Learned estimates of DFT results for materials that may not exist (not simulated directly):

At the ML-HSE06 + SOC level, a SiGe (Ge content 50%)/SiGe (Ge content 84.375%) heterostructure, strained to Si0.875Ge0.125 (001) (remark: this method failed a lab check) shows a hole barrier from the first layer into the second of -0.4 eV.

At the ML-r2SCAN+rVV10 with HSE06 band edges level, a film of CuZn(110) on MgTiO3(0001) (ilmenite structure) shows an electron barrier of 2.0 eV.

At the ML-r2SCAN+rVV10 level, rhombohedral Ti2H4N4O2Se2 (R-3) shows a hole mass of 1.1 m_e.

At the ML-r2SCAN+rVV10 level, amorphous Mo47Ge35W18 oxide (remark: a learned potential made the glass) shows a density of 4.5 g/cm³.

According to ML-r2SCAN, amorphous Mg45Al34S21 oxide (remark: a learned potential made the glass) has a formation energy of -2.9 eV/atom.

According to ML-r2SCAN+rVV10, aragonite-type LaBO3(100) on TaN(11-20) [P-62m] (remark: this method failed a lab check) has a work of separation of 1.2 J/m².

According to ML-r2SCAN with hybrid band edges, an a-NdO1.29N0.14/single-layer MoSe2 stack (remark: a learned potential made the glass; this method failed a lab check; 4f levels left out) has an electron barrier of 2.7 eV.

According to ML-HSE06 with spin-orbit coupling, SmScS3 (Pnma) (remark: 4f levels left out) has a predicted band gap of 2.4 eV.

According to ML-r2SCAN, amorphous Al oxynitride with 32% N (remark: a learned potential made the glass) has a static dielectric constant of 9.

At the ML-r2SCAN+rVV10 level, tetragonal Cd4As2Te3 (P-4) shows a formation energy of -0.3 eV/atom.

According to ML-r2SCAN, monoclinic Hg2As3P (P21) (remark: without LO-TO splitting) has a highest zone-center phonon frequency of 394 cm-1.

At the ML-r2SCAN level, Ni2AgSn (Fm-3m) shows a phonon-limited resistivity at 300 K of 9 μΩ cm.

At the ML-HSE06 level, monoclinic K2Ge2BiBP2Se12 (C2/c) shows an electronic permittivity of 5.8.

At the ML-r2SCAN level, amorphous Al91Sc9 oxynitride with 52% N (remark: a learned potential made the glass) shows a static dielectric constant of 11.

According to ML-r2SCAN+rVV10, tetragonal Au2WO4(CO2) (I4/m) has a predicted band gap of 1.1 eV.

According to ML-r2SCAN on a learned potential's paths, Ba migration by the vacancy mechanism in K15BaO(CN2)7(OH) (Cm) (charge: 3, path: the easiest) has a migration barrier of 1.5 eV.

According to ML-HSE06, AlCr2InTe2O12 (P-1) has an electronic permittivity of 4.2.

According to ML-r2SCAN, AsPd16S (P1) has a predicted band gap of 0.0 eV.

According to ML-r2SCAN, triclinic PtGa2GeS4 (P1) has a predicted band gap of 1.4 eV.

At the ML-r2SCAN+U level, trigonal Mn2Hg4Pb3F18 (P3m1) shows a mean electron effective mass of 0.8 m_e.

According to ML-r2SCAN with HSE06's shift, amorphous Si34Mg4.1Ba2.9O27.2N31.9 (remark: a learned potential made the glass; this method failed a lab check) has a predicted Tauc gap of 4.9 eV.

According to ML-r2SCAN, quasi-harmonic to first order, monoclinic PtTiO4 (P2/c) has a mean linear thermal expansion at 300 K by r2SCAN of 4 10⁻⁶/K.

According to ML-r2SCAN, Ag2Au2Sn (P4/mbm) has a shear modulus of 19 GPa.

According to ML-HSE06 + SOC, a GaSb/ZnMgSe (Zn content 50%) heterostructure, strained to InP (001) (remark: this method failed a lab check) has a hole barrier from the first layer into the second of 2.1 eV.